# Properties predicted by machine learning for real and hypothetical materials (not simulated directly)

[ML-r²SCAN] hexagonal V4InGeSn2 in P-6m2: absorption of a small sphere in water (700 to 1350 nm) = 4.43 μm²/μm³